Rough figures, taken from calculations and perturbed at random

monoclinic HfO2 in P21/c, complex of Zr substituting for Hf and a Li atom at an interstitial site | approximate HSE06 (remark: some electrons of Zr_Hf–Li_i(-1) may be the host's own; some electrons of Li_i(-1) may be the host's own) | binding energy of the complex formed via Zr_Hf(0) + Li_i(-1) → Zr_Hf–Li_i(-1) 0.01 eV
monoclinic ZrO2, nearest-neighbor pair of a magnesium atom occupying a zirconium site and substitutional carbon on the oxygen sublattice | approximate HSE06 | association energy for C_O(+2) + Mg_Zr(-2) → C_O–Mg_Zr(0) 1.59 eV
HfZrO4 in Pc, Ti occupying one Hf site and a single F atom replacing O on neighbouring sites, an ordered alloy | approximate HSE06 | energy lowering upon pairing, F_O(+1) + Ti_Hf(-1) → F_O–Ti_Hf(0) 0.85 eV